Predictions of a model fitted to DFT for known or invented materials (not calculations):

| Formula | Space group | System | Theory | Remark | Result |
|---|---|---|---|---|---|
| CuAu(101)/MgF2(100) stack | - | - | ML-r2SCAN+rVV10 with HSE06 band edges | - | Schottky barrier Φ_n 2.98 eV |
| a-Hf0.51La0.49O1.75 | - | - | ML-r2SCAN+rVV10 | a learned potential made the glass | density ρ 7.75 g/cm³ |
| In(101)/La2SiO5(−101) stack | - | - | ML-r2SCAN+rVV10 with HSE06 band edges | - | Schottky barrier Φ_n 2.45 eV |
| Ba5V3O12Br | I4/m | - | ML-r2SCAN | - | m_h* 8.1 m_e |
| SrFeRhAl | P31c | - | ML-r2SCAN | without LO-TO splitting | highest Γ-point phonon frequency 330 cm-1 |
| TlSi5C2F14 | P-1 | at 300 K | ML-r2SCAN | - | lattice thermal conductivity without isotope scattering 0.72 W/m-K |
| a-Si0.64Ca0.22B0.14O1.71 | - | - | ML-r2SCAN with HSE06's shift | a learned potential made the glass; this method failed a lab check | predicted optical gap E_opt from Tauc extrapolation 6.88 eV |
| monolayer MoSi2N4 on NbSe2 | - | - | ML-r2SCAN+rVV10 | - | unrelaxed W_sep 0.30 J/m² |